Surrogate-model predictions

3C-SiC, cadmium in place of one carbon atom paired with selenium on the carbon site; estimated HSE06; binding energy of the neutral pair: 3.12 eV
hexagonal GaN, one Te atom in place of a host N atom in the first coordination shell of the O_N substitutional defect; surrogate HSE06; association energy for O_N(+1) + Te_N(+1) + 2 e⁻ → O_N–Te_N(0): -0.11 eV
β-Ga2O3 in C2/m, Ge_Ga-Ni_i pair; ML-estimated HSE06; neutral binding energy: 0.1 eV
HfO2 in Pca21, 1NN complex of a vacancy on the O sublattice with W on the Hf sublattice; surrogate HSE06; charge-conserving binding energy for W_Hf(+2) + v_O(+2) → W_Hf–v_O(+4): -0.22 eV